According to ML-r2SCAN meta-GGA, 62.7Sc$_2$O$_3$–19.1Al$_2$O$_3$–18.2TiO$_2$ glass (mol%) (remark: a learned potential made the glass) has a static dielectric constant of 18.3.

At the ML-r2SCAN meta-GGA level, 40.8La$_2$O$_3$–36.6SiO$_2$–22.5ZnO glass (mol%) (remark: a learned potential made the glass) shows a static dielectric constant of 18.3.

At the ML-r2SCAN meta-GGA level, Hf$_{0.92}$Ta$_{0.08}$O$_{0.916}$N$_{0.749}$ glass (remark: a learned potential made the glass) shows a static dielectric constant of 24.9.

According to ML-r2SCAN meta-GGA, Si$_{0.82}$Sc$_{0.18}$O$_{0.537}$N$_{0.915}$ glass (remark: a learned potential made the glass) has a static dielectric constant of 9.4.

According to ML-r2SCAN meta-GGA, 24.4In$_2$O$_3$–47.3MgO–18.3Al$_2$O$_3$–9.9Ga$_2$O$_3$ glass (mol%) (remark: a learned potential made the glass) has a static dielectric constant of 11.8.

According to ML-r2SCAN meta-GGA, 58.4TiO$_2$–23.8SiO$_2$–8.1Al$_2$O$_3$–9.7ZrO$_2$ glass (mol%) (remark: a learned potential made the glass) has a static dielectric constant of 15.7.

At the ML-r2SCAN meta-GGA level, amorphous Pb38Y38Zr24 oxide (remark: a learned potential made the glass) shows a static dielectric constant of 21.2.

According to ML-r2SCAN meta-GGA, 19Ta$_2$O$_5$–38.1HfO$_2$–28.6MgO–14.3PbO glass (mol%) (remark: a learned potential made the glass) has a static dielectric constant of 18.3.

At the ML-r2SCAN meta-GGA level, Zr$_{0.82}$P$_{0.09}$Hf$_{0.09}$O$_{1.617}$N$_{0.285}$ glass (remark: a learned potential made the glass) shows a static dielectric constant of 23.0.

At the ML-r2SCAN meta-GGA level, 89.5TeO$_2$–10.5La$_2$O$_3$ glass (mol%) (remark: a learned potential made the glass) shows a static dielectric constant of 20.0.

According to ML-r2SCAN meta-GGA, amorphous Ti58Si29Ge10Nb3 oxide (remark: a learned potential made the glass) has a static dielectric constant of 13.0.

According to ML-r2SCAN meta-GGA, 69.3SiO$_2$–20.3Al$_2$O$_3$–10.5Li$_2$O glass (mol%) (remark: a learned potential made the glass) has a static dielectric constant of 5.50.

According to ML-r2SCAN meta-GGA, Zr$_{0.91}$Sr$_{0.05}$Al$_{0.04}$O$_{0.772}$N$_{0.772}$ glass (remark: a learned potential made the glass) has a static dielectric constant of 27.7.

According to ML-r2SCAN meta-GGA, amorphous Zr51Nb40Bi9 oxide (remark: a learned potential made the glass) has a static dielectric constant of 23.9.

At the ML-r2SCAN meta-GGA level, 70.3SiO$_2$–9.9Al$_2$O$_3$–19.8SrO glass (mol%) (remark: a learned potential made the glass) shows a static dielectric constant of 6.21.

At the ML-r2SCAN meta-GGA level, amorphous Si86B14 oxynitride with 39% N (remark: a learned potential made the glass) shows a static dielectric constant of 5.24.

According to ML-r2SCAN meta-GGA, 29In$_2$O$_3$–43.9SiO$_2$–27.1GeO$_2$ glass (mol%) (remark: a learned potential made the glass) has a static dielectric constant of 9.5.

According to ML-r2SCAN meta-GGA, 61.3WO$_3$–22.7Bi$_2$O$_3$–16TeO$_2$ glass (mol%) (remark: a learned potential made the glass) has a static dielectric constant of 18.4.

At the ML-r2SCAN meta-GGA level, amorphous P78Si17Zr5 oxide (remark: a learned potential made the glass) shows a static dielectric constant of 5.23.

According to ML-r2SCAN meta-GGA, 77.3SiO$_2$–22.7K$_2$O glass (mol%) (remark: a learned potential made the glass) has a static dielectric constant of 5.79.

According to ML-r2SCAN meta-GGA, Zn$_{0.95}$Zr$_{0.05}$O$_{0.514}$N$_{0.357}$ glass (remark: a learned potential made the glass) has a static dielectric constant of 14.8.

At the ML-r2SCAN meta-GGA level, 43.3Ga$_2$O$_3$–23.3K$_2$O–33.3SnO$_2$ glass (mol%) (remark: a learned potential made the glass) shows a static dielectric constant of 10.3.

At the ML-r2SCAN meta-GGA level, 46GeO$_2$–38ZrO$_2$–16SiO$_2$ glass (mol%) (remark: a learned potential made the glass) shows a static dielectric constant of 10.5.

According to ML-r2SCAN meta-GGA, amorphous Ni90Zr10 oxynitride with 75% N (remark: a learned potential made the glass) has a static dielectric constant of 17.5.

According to ML-r2SCAN meta-GGA, 63.9WO$_3$–20.5B$_2$O$_3$–15.7SnO$_2$ glass (mol%) (remark: a learned potential made the glass) has a static dielectric constant of 8.2.

According to ML-r2SCAN meta-GGA, La$_{0.9}$Ba$_{0.07}$Al$_{0.03}$O$_{0.387}$N$_{0.719}$ glass (remark: a learned potential made the glass) has a static dielectric constant of 27.7.

At the ML-r2SCAN meta-GGA level, 69SiO$_2$–29.4GeO$_2$–1.5B$_2$O$_3$ glass (mol%) (remark: a learned potential made the glass) shows a static dielectric constant of 4.25.

At the ML-r2SCAN meta-GGA level, 88.3SiO$_2$–10.6Nb$_2$O$_5$–1.1La$_2$O$_3$ glass (mol%) (remark: a learned potential made the glass) shows a static dielectric constant of 5.49.

According to ML-r2SCAN meta-GGA, amorphous Co32Te51Sb17 (remark: a learned potential made the glass) has a static dielectric constant of 26.8.

According to ML-r2SCAN meta-GGA, 72.6ZrO$_2$–18.5Al$_2$O$_3$–8.9B$_2$O$_3$ glass (mol%) (remark: a learned potential made the glass) has a static dielectric constant of 16.6.

At the ML-r2SCAN meta-GGA level, Hf$_{0.63}$Al$_{0.22}$B$_{0.15}$O$_{1.656}$N$_{0.106}$ glass (remark: a learned potential made the glass) shows a static dielectric constant of 15.2.

According to ML-r2SCAN meta-GGA, amorphous Zr57Al27Nb10Ge6 oxide (remark: a learned potential made the glass) has a static dielectric constant of 18.6.